Machine-learning estimates, not calculations

We ran ML-predicted HSE06 on a single I atom replacing O adjacent to Na on the Hf sublattice in polar orthorhombic HfO2 and found that its reaction energy gain for I_O(+3) + Na_Hf(-1) → I_O–Na_Hf(+2) is 3.41 eV. We ran estimated HSE06 on bismuth in place of one silicon atom next to interstitial nitrogen in zinc-blende SiC (remark: shallow levels aren't counted) and found that its energy of the +2/+1 transition below the conduction band bottom is 1.75 eV.